# Machine-learning estimates (not simulated directly)

InGaN2(100) (Pmc2_1) [wurtzite (11-20)] deposited on Si2N2O(110) (Cmc2_1) was studied in ML-r²SCAN+rVV10 (remark: this method failed a lab check), where its work of separation (WoS) equals 2.45 J/m2.